Calculated results with some random noise added

Calculations on Zn substituting for Al in w-aluminum nitride with approximate HSE06 yield a (+1/0) level relative to the valence band maximum of 0.46 eV.
Calculations on C at a substitutional site neighboring P at a substitutional site in c-silicon with approximate HSE06 yield a (0/-1) level relative to the valence band maximum of 0.86 eV.